| crystal | symmetry | case | theory | estimated surface band gap [eV] |
|---|---|---|---|---|
| CsAgTe | I4/mmm | (101) surface | ML-r²SCAN+rVV10 | 1.51 |
| Ga4S3 | P21/c | (110) surface | ML-r²SCAN+rVV10 | 1.00 |